Estimated by a model fitted to DFT

Within ML-predicted HSE06, the Sc-on-Hf substitution with Si on the Hf sublattice as its nearest neighbour in monoclinic HfO2 [P21/c] is found to have a binding energy of the neutral pair of 0.68 eV.

The F_C-Co_i pair in 4H-SiC was studied in ML-estimated HSE06, where its charge-conserving binding energy for F_C(+3) + Co_i(+1) → F_C–Co_i(+4) equals -1.26 eV.

Interstitially diffusing Pt in charge state +1 in ZrO2 (monoclinic) was studied in ML-predicted r2SCAN, where its migration enthalpy equals 2.83 eV.

A manganese atom occupying a gallium site next to a nickel atom at an interstitial site in wurtzite GaN [P63mc] was studied in ML-estimated HSE06 (remark: shallow levels aren't counted), where its +2/+1 level relative to the VBM equals 0.52 eV.

Within surrogate HSE06, Mg on Ga's site next to interstitial F in β-Ga2O3 (remark: shallow levels aren't counted) is found to have a thermodynamic +1/0 level above the valence band of 0.49 eV.

The Li interstitial adjacent to Li substituting for Al in alpha-Al2O3 [R-3c] was studied in ML-estimated HSE06 (remark: shallow levels aren't counted), where its depth of the +2/+1 level below the CBM equals 7.78 eV.

Within ML-HSE06, a nearest-neighbor pair of a Be atom at an interstitial site and S in place of one O atom in α-quartz SiO2 is found to have an equilibrium binding energy at the valence band's top of -1.49 eV.